Estimates, from a fitted model

# ML-estimated fundamental gap [electron volts]; ML-estimated Debye temperature θ_D [K]; ML-estimated linear thermal expansion coefficient [10⁻⁶ K⁻¹]
Ca4.9Mg0.1Nb4O15 [P-3m1, trigonal]: 4.0, 498, 11
Si0.99SnGe0.01O3: 3.4, 362, 13
DyBr2.98Cl0.02 [R-3, rhombohedral]: 4.8, 138, 23
BrF6Na2Sb: 3.5, 213, 30
BaLa0.8Y0.2AuSe3: 2.0, 195, 14
Cr2Se2O7: 3.1, 432, 12
LaAsS: 0.9, 320, 13
BaCd2Te3: 1.9, 157, 15
Sr2NiOsO6: 0.62, 347, 10
K2Hf(BO3)2: 5.7, 412, 13
K2As4PtC4S4: 2.2, 180, 25
Sr3Nb0.06Sb0.94BO3: 2.5, 305, 14
Zr0.94Hf0.06S2: 1.8, 270, 13
CsTaSe2S7: 1.8, 167, 26
Co2.31Fe0.69Sn2S2: 0.22, 364, 13
NaMgAlF6: 11.8, 535, 15
La3AgGeSe7: 2.0, 226, 11
GaCuP2Se6: 1.7, 185, 14
Cd1.7Zn0.3GaAgS4: 2.3, 240, 5.4
Fe0.95Ba0.05Se: 0.66, 201, 16
K2PdBr6 [P4/mnc, tetragonal]: 1.6, 142, 41
Li6ZnTe4: 2.8, 243, 24
TaCu3Te0.4Se3.6 [P-43m, cubic]: 2.2, 220, 11
NaEr5S8: 2.6, 274, 11